Estimates for ideal, clean interfaces

ML-predicted r2SCAN+rVV10 gives Fm-3m TiC(100) on P4mm PbTiO3(100) (remark: this method failed a lab check: work of separation) a work of interfacial separation of 1.45 J m⁻². ML-predicted r2SCAN+rVV10 predicts that Pm-3n Nb3Te(110) on Pnma Ru2Si(100) has a work of interfacial separation of 5.88 J m⁻².